Task: estimate the ML-r2SCAN result for Ba6Nb3P3N14 (P2/c).
Answer: shear modulus 43 GPa

Q: What does ML-r2SCAN give for Rb₇Ba₆OsAuO₇ (P2/m, #10)?
A: The shear modulus is 7 GPa.